Output of a DFT surrogate for known or invented materials (not first-principles results):

formula & symmetry & system & functional & predicted gap at face [eV] \\
\hline
(100) monoclinic CdPS2Cl surface & C2/m & - & ML-r²SCAN & 2.02 \\
C4H8Rb2N4NiO10 & P21/c & (20-1) surface & ML-r²SCAN+U+rVV10 & 2.26 \\
(101) tetragonal Ba8Sb4H2O surface & I4/mmm & - & ML-r²SCAN+rVV10 & 0.71 \\
rhombohedral MgSnF6 (magnesium hexafluorostannate) & R-3 & (01-12) slab & ML-r²SCAN & 5.33 \\
(001) orthorhombic Cu3BaO4 surface & Cmmm & - & ML-r²SCAN & 0.58 \\
rhombohedral HfV2O7 (hafnium vanadate) & R-3 & (01-12) slab & ML-r²SCAN+U & 2.49 \\
orthorhombic ClO2F (chloryl fluoride) & P2_12_12_1 & (011) slab & ML-r²SCAN & 3.92 \\
Al2SiSe & I-42d & (110) surface & ML-r²SCAN+rVV10 & 1.09 \\
(110) cubic USrBa2O6 surface & Fm-3m & - & ML-r²SCAN+U & 1.89 \\
(111) cubic AuP2 surface & Pa-3 & - & ML-r²SCAN & 0.16 \\
hexagonal PuH3 (plutonium(III) hydride) & P6_3/mmc & (10-10) slab & ML-r²SCAN & 0.13 \\
Mg5Ge2O8F2 & P21/c & (001) surface & ML-r²SCAN & 3.54 \\